A fitted model's guesses for known or invented materials (not calculations)

[ML-r²SCAN] crystalline HfLu on amorphous ZrO2 with 2 O/nm² between them (remark: a learned potential made the glass; this method failed a lab check): effective work function of the metal on the dielectric = 3.44 eV
[ML-r²SCAN] tetragonal La₅GeSi₂ (I4/mcm, tetragonal): K0 = 51.0 GPa
[ML-r2SCAN+rVV10 with HSE06 band edges] SiO₂(110) [I4̄2d] covered by hexagonal K₃P(0001): band offset VBM(film) − VBM(substrate) = 5.87 eV
[ML-r2SCAN with hybrid band edges, after melting in r2SCAN] amorphous InₓSi₁₋ₓO₂ (x = 0.9)/WSe₂ monolayer (remark: this method failed a lab check): conduction band offset (insulator relative to the semiconductor) = -1.49 eV
[ML-r²SCAN] amorphous SiO2/HfO2 with an oxide layer of 50% Mg and 50% Na (remark: a learned potential made the glass; this method failed a lab check; the HfO2 is largely crystalline): Vth shift = -1.038 V
[ML-r2SCAN+rVV10] amorphous La53Ta47 oxide (remark: a learned potential made the glass): mass density (ρ) = 7.19 g/cc
[ML-TASK] hexagonal AlNb₃O₆ (P6₃/mcm, hexagonal): predicted bandgap = 1.46 eV
[ML-r²SCAN] amorphous SiO₂/HfO₂ interface modified by an oxide layer of 75 at.% Ta and 25 at.% Mo on a cation basis (remark: a learned potential made the glass; this method failed a lab check; the HfO2 is largely crystalline): Vth shift = -0.286 V
[ML-HSE06] trigonal Cd₂SeS (P3m1, trigonal), cadmium-site indium (remark: further charges may be stable): E(0/1+) - E_VBM = 1.71 eV
[ML-r²SCAN] monoclinic ZrTiGeO₆ (C2/m, monoclinic): effective mass of holes = 2.49 m_0
[ML-r2SCAN+rVV10] Ru(0001)/rock salt-type TiC(110) interface (remark: this method failed a lab check): work of separation = 5.42 J/m2
[ML-r2SCAN+U and HSE06] LiFe3(SeO4)2(OH)6 (R-3m): static dielectric constant κ = 10.1
[ML-r2SCAN+rVV10 with HSE06 band edges] rhombohedral Li₂MnNpO₆ (R3, rhombohedral), oxygen-site chlorine, under the most favorable growth conditions for the defect (remark: further charges may be stable): formation energy with the Fermi level at midgap = 1.60 eV
[ML-HSE06] amorphous S98Sc2 oxynitride with 23% N (remark: a learned potential made the glass): predicted Eg including tail states = 4.18 eV
[ML-r²SCAN] Yb on β-Ga2O3(001): interfacial energy = -6.10 J/m2
[ML-r2SCAN+U] monoclinic Mn₃Ta₂O₈ (C2/c, monoclinic): effective mass of holes = 8.7 m_0
[ML-r2SCAN+rVV10 with HSE06 band edges] fcc Au(100)/cubic CeO₂(110) stack (remark: this method failed a lab check): n-type Schottky barrier = 1.09 eV
[ML-r2SCAN+rVV10 with HSE06 band edges] Ru(0001) on LiTaO3(10−10) (lithium niobate structure): n-type Schottky barrier = 1.59 eV
[ML-r²SCAN] tetragonal NaGa₅Te₈ (P4̄2m, tetragonal), (111) face: ionization potential (IP) = 5.35 eV
[ML-r²SCAN] monoclinic ScZr₅Be₂B₁₀ (P2/m, monoclinic): formation enthalpy = -0.91 eV per atom
[ML-r2SCAN+rVV10] orthorhombic Nb₅B₆(010) with a cubic KCl(100) overlayer, lattice match 2 (remark: this method failed a lab check): work of separation = 0.77 J/m2
[ML-r2SCAN+rVV10 with HSE06 band edges] cubic ScSe(100)/trigonal SrMg₂Sb₂(101̄1) stack (remark: this method failed a lab check): n-type Schottky barrier = 0.37 eV
[ML-r²SCAN] AuRuCoAs2 (Pmmn): predicted bandgap = 0.00 eV
[ML-r²SCAN] tetragonal Hf₅FeRh₄ (P4/mmm, tetragonal): shear modulus = 48.4 GPa